{"compound": "Mg5Ag6V", "space_group": "No. 71", "method": "ML-r2SCAN meta-GGA", "elastic tensor component C66 [GPa]": 49.2}
{"compound": "AlTbRb2Si4O12", "space_group": "No. 15", "method": "ML-r²SCAN shifted to the HSE06 gap", "theoretical maximum power conversion efficiency of a 0.5 μm thick solar cell from direct absorption [%]": 0.0}